Calculated results with some random noise added

crystal, space group, system, method, remark, result
monoclinic ZrO2, P21/c, nitrogen on the oxygen site beside aluminum on the zirconium site, approximate HSE06, Al_Zr–N_O(+4) has rearranged away from the named sites, depth of the +4/+3 level below the CBM 4.1 eV
HfO2, -, "interstitial Ca atom with charge +2, polar orthorhombic", approximate r2SCAN, "r2SCAN's barrier changed by +0.47 eV from the smaller supercell to the larger, so it may not be converged in the cell's size", energy barrier for diffusion (excluding formation) (along [0 0 1]) 1.95 eV
SiC, -, "Br in interstitial configuration in charge state +1, 3C", approximate r2SCAN, "r2SCAN's barrier changed by -0.31 eV from the smaller supercell to the larger, so it may not be converged in the cell's size; In r2SCAN a form with the displaced host atom further from the guest, or the host further rearranged, lies up to 0.4 eV below the lowest compact form", diffusion barrier (in all three dimensions) 0.95 eV
hexagonal GaN, -, C on Ga's site next to Mg on Ga's site, approximate HSE06, -, +1/0 charge-state transition energy above the VBM 1.23 eV
Al2O3, R-3c, "Ge migration by the interstitial mechanism, corundum, charge +4", approximate r2SCAN, -, kinetic barrier to long-range diffusion (in all three dimensions) 3.43 eV